Rough figures, taken from calculations and perturbed at random.

Note on Ge migration by the vacancy mechanism in TiO2 (P42/mnm, rutile, on Ti's site, paired with a vacancy of Ti, charge -4): highest solute-jump saddle-point energy Esp with approximate r2SCAN meta-GGA is about 1.88 eV.
Density functional theory with approximate r2SCAN with HSE06 band edges puts the p-SBH for Nb3Ti on an amorphous HfO2 substrate (remark: a learned potential made the glass; doubtful) at 3.86 eV.
Turning to P_Sb at the InAs/GaSb(001) interface (impurity sheet density 1.33×10¹⁴ cm⁻²), the approximate r2SCAN meta-GGA bulk-to-interface segregation energy ΔE_seg (GaSb bulk reference) amounts to about -0.15 eV.
Approximate r2SCAN meta-GGA puts the ΔG_seg at grain boundaries for Rh with Cl in solid solution (650 K) at about -1.5 eV.
At the approximate PBE0 level, the pairing energy (> 0 is attractive) for N(O) (q = +1) + Sc(Mg) (q = +1) -> (N(O)–Sc(Mg)) (q = +2) for N on O's site next to Sc on Mg's site in MgO (Fm-3m) is about -0.63 eV.
Method: approximate HSE06 hybrid DFT; property: Em (3D); structure: Cl migration by the interstitial mechanism in MgO (Fm-3m, rock-salt, charge +1); value: about 2.10 eV.
For Cl on O's site next to F on O's site in beta-Ga2O3 (C2/m), the pairing energy (> 0 is attractive) for neutral defects at the approximate HSE06 hybrid DFT level of theory is 0.0 eV.
The E_rel (As site, In0.5Ga0.5As interior, main interface site = 0) obtained with approximate HSE06 hybrid DFT for N_As at the In0.5Al0.5As/In0.5Ga0.5As(001) interface (impurity sheet density 1.44×10¹⁴ cm⁻²) is about 0.6 eV.
The approximate HSE06 hybrid DFT data give the metastable (+2/+1) CTL below the CBM for a vacancy of P next to interstitial H in zinc-blende GaP (F-43m) (remark: v_P–H_i can rearrange into a lower defect) as about 1.05 eV.
The value we adopt for the approximate r2SCAN+rVV10 with HSE06 band edges hole barrier from Zr2N2S into ZrO2 of the β-Zr2N2S(0001)/tetragonal ZrO2(101) heterojunction is 2.25 eV.
For reference, the approximate r2SCAN+rVV10 with HSE06 band edges electron barrier from PtSTe into WSTe for the WSTe/PtSTe vdW heterojunction is about 0.9 eV.
When a V(Si)-F(i) pair in Si is treated with approximate HSE06 hybrid DFT, the pairing energy (> 0 is attractive) for Fermi level in the middle of the gap is about 2.7 eV.
Turning to substitutional B on Ge or Si sites at the Si0.5Ge0.5/Ge(001) interface (impurity sheet density 0.78×10¹⁴ cm⁻²) (remark: the alloy is an ordered stand-in), the approximate r2SCAN meta-GGA interfacial segregation energy (Ge bulk reference) amounts to -0.03 eV.
The pairing energy (> 0 is attractive) for neutral defects for a vacancy of Si next to a vacancy of Si in zinc-blende SiGe (F-43m, an ordered alloy) (remark: v_Si–v_Si(0) can rearrange into a lower defect; v_Si–v_Si can rearrange into a lower defect), according to approximate HSE06 hybrid DFT, is about 0.40 eV.
If you need the electron barrier from In0.5Ga0.5As0.1875P0.8125 into InAs0.25P0.75 for the In0.5Ga0.5As0.1875P0.8125/InAsP (P fraction 0.75) interface, coherently strained to (110)-oriented InP, approximate HSE06 + spin-orbit coupling gives about 0.0 eV.
The approximate HSE06 hybrid DFT value of the migration barrier along [0 0 1] for interstitial lithium (Li(i)) diffusion in GeO2 (P3121, α-quartz, charge state +1) is 0.2 eV.
Entry for an In(Ge)-Sb(Ge) pair in Ge: approximate HSE06 hybrid DFT pairing energy (> 0 is attractive) for neutral defects = 1.34 eV.
Method: approximate r2SCAN (VASP, relaxed); property: segregation energy relative to the bulk; structure: In_Si at the a-Ti0.33Si0.67/Si contact (plane 3, site 1, 4 Si neighbours, sample 4); value: 0.0 eV.
